Estimates for ideal, clean interfaces

At the ML-r2SCAN+rVV10 level, a Sb2S3(100)/CaHCl(001) junction shows a W_sep of 0.23 J/m².
At the ML-r2SCAN+rVV10 level, Immm Ti3B4(001) on Im-3m Li(110) shows a W_sep of 1.66 J/m².
At the ML-r2SCAN+rVV10 level, Cmcm ZrGe2(001) on Cmcm TaB(111) shows a W_sep of 3.32 J/m².
According to ML-r2SCAN+rVV10, a TiH2(101)/SrAu2O4(100) junction (remark: this method failed a lab check: work of separation) has a W_sep of 4.28 J/m².